# Output of a DFT surrogate for real and hypothetical materials (not simulated directly)

Calculations on the point defect V(Se) in tin diselenide (SnSe2) (space group I-42d) with ML-r2SCAN+rVV10 with HSE06 band edges (remark: further charges may be stable) yield a transition level below conduction band (0/-1) of 0.4 eV.